# Neural-network predictions (not calculations)

With ML-r²SCAN shifted to the HSE06 gap, we obtain for disodium cyanamide (Na2CN2) [C2/m] a Δn(589 nm) of 0.52.
Calculations on Hf2In27B4Te [Pmmm] with ML-r2SCAN meta-GGA yield a Pugh's ductility index (B/G) of 3.18.
With ML-HSE06 hybrid DFT, we obtain for Ca9Mg3Sn2Se12S4 [C2] a reflectivity below the band gap of 0.154.
With ML-r2SCAN meta-GGA, we obtain for Sr2Ir4SnMg3 [P-4m2] an interband ε2 at 0.5 eV of 45.3.